Machine-learning estimates, not calculations

[ML-estimated r²SCAN+rVV10] Au(001) on WB(110) (remark: this method has passed no lab check, and failed one on pairs that react): reversible work per unit area to separate the interface into two free surfaces = 2.55 J m-2
[ML-estimated r²SCAN+rVV10] Sc(0001) on WB(110) (remark: this method has passed no lab check, and failed one on pairs that react): reversible work per unit area to separate the interface into two free surfaces = 4.16 J m-2